Rough figures, taken from calculations and perturbed at random

approximate HSE06 hybrid DFT run on GaInO₄Zn (space group No. 10), N-Sn pair (N_{O}–Sn_{In}), atomically ordered alloy finished: E_b for N_{O} (q = 0) + Sn_{In} (q = +1) ⇌ (N_{O}-Sn_{In}) (q = +1) (energy cost of separating the pair) = -1.24 eV
approximate HSE06 hybrid DFT run on monoclinic HfO₂ (space group No. 14), Ca-Ta pair (Ca_{Hf}–Ta_{Hf}) finished: trap level E_t − E_v (-/2-) = 4.73 eV
approximate HSE06 hybrid DFT run on α-Al₂O₃, oxygen divacancy (V_{O}–V_{O}) finished: E_b for Fermi energy at the valence band edge (energy cost of separating the pair) = -0.45 eV
approximate HSE06 hybrid DFT run on rock-salt MgO, interstitial F diffusion, q = -1 finished: migration energy (E_m) for three-dimensional transport = 1.23 eV